Estimates, from a fitted model

# ML-estimated elastic modulus [GPa]; ML-estimated thermal conductivity [W/(cm K)]; ML-estimated bulk modulus B [gigapascals]; ML-estimated enthalpy of formation [eV/atom]; ML-estimated Debye temperature [K]
Cr0.25Fe0.75O0.97: 160, 0.050, 160, -1.64, 474
Pd0.84P0.16: 130, 0.25, 174, -0.34, 258
LaAl0.08Ni4.92: 160, 0.33, 135, -0.27, 364
V2Au: 180, 0.19, 185, -0.06, 315
Zr2SbN: 170, 0.15, 136, -1.39, 316
GdCd12: 70, 0.30, 55, -0.13, 199
Au0.89Co0.11: 90, 0.64, 164, 0.06, 166
Co2Cd3Al7 (space group C2/c): 140, 0.23, 98, -0.20, 381